These calculated values have been blurred a little, so none is exact.

If you need the p-type Schottky barrier for ZrIr₃ in contact with AlSb(110) (remark: this method failed its lab check), approximate r2SCAN with HSE06 band edges gives about 0.33 eV.
For the p-type Schottky barrier for the TaRu(111)/Bi₂Te₃(0001) contact (remark: this method failed a lab check: a barrier's change between two metals on one substrate), the approximate r2SCAN+rVV10 with HSE06 band edges value is about 1.5 eV.
The approximate r2SCAN+rVV10 with HSE06 band edges data give the p-type Schottky barrier for PdTe₂/1L-phosphorene (remark: this method failed a lab check: a barrier's change between two contacts, against spectra) as 1.31 eV.
The predicted valence band offset (barrier for holes) for Sc₂O₃ on InP (remark: a learned potential made the glass; this method failed its lab check), using approximate r2SCAN with hybrid band edges, is 2.04 eV.
We report the approximate r2SCAN with hybrid band edges valence band offset (barrier for holes) for MgO₀.₈₆N₀.₁ on GaAs (remark: a learned potential made the glass; this method failed its lab check) as 1.61 eV.
The predicted p-type Schottky barrier for the SrMg(111)/AgCu₂PS₄(110) contact (remark: this method failed a lab check: a barrier's change between two metals on one substrate), using approximate r2SCAN+rVV10 with HSE06 band edges, is about 1.3 eV.
This section concerns NiSi₂ in contact with CdSe(101̄0) (remark: this method failed a lab check: a barrier's change between two contacts on one III–V crystal; this method failed a lab check: a barrier's change between two nitrides or other such compounds on Si or Ge), whose p-type Schottky barrier in approximate r2SCAN with HSE06 band edges is about 1.5 eV.
In the case of ZrRh₃ in contact with Ga₂AsP(001) (remark: this method failed its lab check), the p-type Schottky barrier from approximate r2SCAN with HSE06 band edges is 0.6 eV.
